Formula	Symmetry	Method	Remark	Result
amorphous Te₀.₃₆S₀.₃₅Ge₀.₁₈In₀.₁₁	-	ML-r2SCAN+rVV10	a learned potential made the glass	Young's modulus 23.6 GPa
β-Ga₁.₂₅Al₀.₇₅O₃/β-In₀.₂₅Al₀.₇₅GaO₃ heterojunction, (010) orientation, at the in-plane lattice constant of β-Ga₂O₃	-	an ML model of a dielectric-dependent hybrid+SOC	this method failed a lab check	conduction-band offset (β-Al₀.₇₅In₀.₂₅GaO₃ minus β-Al₀.₇₅Ga₁.₂₅O₃) -0.26 eV
amorphous Si14Ge15Se47Te24	-	ML-r2SCAN with HSE06's shift	a learned potential made the glass; this method failed a lab check	estimated Tauc-plot optical bandgap 1.18 eV
HfSi₂ deposited on O-terminated diamond(001)	-	ML-r2SCAN meta-GGA	-	interface energy E_int -4.25 J m⁻²
Ca₂N deposited on 4H-SiC(0001)	-	ML-r2SCAN with HSE06 band edges	this method failed a lab check	φ_Bn 1.36 eV
NaCa₂PuO₆	C2/m	ML-HSE06 hybrid DFT	-	estimated bandgap 3.27 eV
amorphous Ga0.9Sr0.1O1.45 on GaN	-	ML-r2SCAN with hybrid band edges	a learned potential made the glass; this method failed a lab check	electron tunneling barrier 0.58 eV
interface between Co₃W and a-SiO₂	-	ML-r2SCAN meta-GGA	a learned potential made the glass; this method failed a lab check	effective work function 4.26 eV
Hf₂Rh₅Si₃	Cmc2₁	ML-r2SCAN meta-GGA	-	electron-phonon resistivity at 300 K 122 μΩ·cm
(101̄3)-oriented La₃Al₄Si₆ surface	P3̄m1	an ML model of the study of adsorption in HSE06+D4 (starting from r2SCAN+rVV10's structures)	-	CO adsorption energy (HSE06+D4) -0.81 eV
MgRhH6	P3221	ML-r2SCAN meta-GGA	-	formation energy per atom -0.17 eV atom⁻¹
amorphous Ta59As27Al14 oxide	-	ML-r2SCAN meta-GGA	a learned potential made the glass	estimated E_g (with band tails) 3.60 eV